Estimates, from a fitted model

# ML-estimated enthalpy of formation [eV/at.]; ML-estimated fusion temperature [K]; ML-estimated highest phonon frequency ω_max [meV]; ML-estimated Vickers hardness [HV]; ML-estimated bulk modulus [gigapascals]
KHfCl₅: -2.18, 783, 43.5, 85, 13
BaH₂S₂: -1.14, 825, 334, 111, 21
In2Ge4S7: -0.46, 880, 43.7, 157, 33
K3LiSe2H12O14: -1.27, 566, 333, 99, 21
GdSeCl (Pmmn): -2.32, 1516, 30.8, 194, 40
TlNaS: -0.76, 814, 29.9, 47.0, 20
ScMo2: -0.06, 2212, 41.5, 560, 170
Nb₈O₁₅: -2.75, 2208, 95.3, 1127, 240
Mg₁₃Si₄: -0.14, 1004, 38.9, 387, 50
Cd2SO4 (P2/c): -1.47, 1093, 133, 274, 47
HfZn: -0.29, 1555, 20.6, 288, 110
Cs4Pt3S5: -0.97, 1163, 49.6, 162, 23
CaAg4Br2O2: -1.00, 1026, 55.5, 104, 51
ScAgP₂O₇: -2.62, 1366, 152, 606, 90
Cr₁.₇₄V₁.₂₆O₆: -2.36, 1795, 112, 1134, 100
CoB₃I₁₁: -0.23, 489, 82.5, 129, 12